Estimates, from a fitted model

Table. ML-estimated formation energy [eV/atom].
Br8 O28 P10 Sc3 Tc1: -2.35
P5 Sb3: -0.04
Gd1 Hf1: -0.10
Br4 Mn1 Zn1: -1.16
Mo3 Ru1 (#123): 0.04
B1 Ge1 O1: -1.22
MnPt4 (P63/mmc): -0.28
arsenic pentaselenide (As2Se5): -0.08